Estimates, from a fitted model

# ML-estimated band gap [eV]; ML-estimated mean atomic volume [Å³]; ML-estimated modulus of compression [gigapascals]; ML-estimated shear modulus G [gigapascals]; ML-estimated energy of formation [eV/atom]
Pr3Zn9Co2P11: 0.68 18.39 83 49.9 -0.74
HfTe0.5S1.5: 1.04 24.6 37.1 24.1 -1.59
AlLiV2O7: 3.00 11.75 70 43.4 -2.63
Cd3Li2Te4: 2.01 29.5 32.1 13.2 -0.70
Na2CsP: 1.03 29.2 20.6 8.8 -0.43
RbTa3Se2O12: 3.93 15.17 63 37.8 -2.29
Ag2Br3K: 3.27 29.2 17.9 6.8 -0.99
Cs2MoO3S: 3.29 25.5 18.9 8.6 -1.97